compound	symmetry	functional	free-carrier plasma frequency [eV]
Zr4CuIrPt8Au2	P4mm	ML-r2SCAN	3.53
LaPdAl	Pnma	ML-r2SCAN	2.54
CoPdGe2	Pmc21	ML-r2SCAN	3.06
Pd5Bi3	I4/mcm	ML-r2SCAN+rVV10	3.62
Na2Li2Si3B3C9	P63/mcm	ML-r2SCAN	2.89
Ni8C3P2	C2/m	ML-r2SCAN	3.13
LaPdCuGa2	Amm2	ML-r2SCAN	4.34
Y2Ni4Ga3Si	P-4m2	ML-r2SCAN	4.52
YGa2Sb	P4/mmm	ML-r2SCAN	6.61
Yb4Mg3Ru	P4/mmm	ML-r2SCAN	3.43
Mn3Zn2Co3	Immm	ML-r2SCAN	3.34
Pt2SrIn	P4/mmm	ML-r2SCAN	5.72